Within ML-r2SCAN, the HfO2/BeAu interface (remark: a learned potential made the glass) is found to have an ideal work of separation with unrelaxed surfaces of 2.7 J m⁻².

Au3Cd on amorphous ZrO2 was studied in ML-r2SCAN (remark: a learned potential made the glass), where its ideal work of separation with unrelaxed surfaces equals 0.7 J m⁻².

the HfSiO4/NiCo interface was studied in ML-r2SCAN (remark: a learned potential made the glass), where its ideal work of separation with unrelaxed surfaces equals 1.1 J m⁻².

Within ML-r2SCAN, the Al2O3/Sb3Ru interface (remark: a learned potential made the glass) is found to have an ideal work of separation with unrelaxed surfaces of 0.2 J m⁻².